Estimates, from a fitted model

# ML-estimated mean atomic volume [Å³]; ML-estimated modulus of compression [GPa]; ML-estimated highest phonon frequency [wavenumbers]; ML-estimated Vickers hardness [GPa]; ML-estimated thermal conductivity k [W/(m K)]
GeHOCl, 17.56 14.8 2127 1.25 1.90
KZnH5C2As2O6, 12.70 20.1 2600 1.95 1.23
B6Ir2Pd21, 12.83 205 517 5.5 25.9
Cs2VAgSe4, 33.6 16.8 352 1.09 0.56
AgReSe4, 22.0 44.5 284 1.91 1.17
Li3Yb2Cu4B13, 10.01 134 1035 15.2 26.5
Ga0.99Al0.01N, 11.48 203 696 16.0 89
SbAsAu5, 19.01 101 173 1.97 16.3
Te3Br2, 33.2 18.5 197 0.83 0.73
Er0.95Tb0.05Cl3O12, 13.55 31.9 1252 1.64 1.81
LaH3CSeO7, 11.65 47.7 2427 2.58 1.35
Na3MoPO7, 13.00 48.0 1144 3.09 1.88
C11Cs2F5N2O, 15.25 13.6 2238 2.66 1.71
EuNaSeF, 21.2 44.5 247 2.07 2.10
Ti4PtC5 (I4/m), 10.39 258 755 19.2 18.1
Eu2Al4Fe5CoPt2, 16.09 111 359 5.9 8.2
LiHo2VO6 (P21/c), 11.62 114 797 7.2 2.46
Pr2Cu2GeO7, 12.69 123 728 7.7 2.72
SrCrCl5, 25.1 25.4 343 1.39 1.07
SrVGe2O7, 13.16 87 976 6.6 2.02
Ti2Mo, 16.46 147 274 3.93 18.5
Sc2FeAs3O12, 13.14 88 969 6.6 4.21
HgN4O6F2, 14.16 13.5 1653 0.85 1.02
CoWH4C4N2O4, 12.21 27.6 3118 3.45 2.91